1. KTa0.25Sb0.75O3/SrHf0.75Ti0.25O3 on KTaO3(001): an ML model of a dielectric-dependent hybrid + spin-orbit coupling (remark: this method failed a lab check) conduction band offset of SrHf0.75Ti0.25O3 with respect to KTa0.25Sb0.75O3 2.4 eV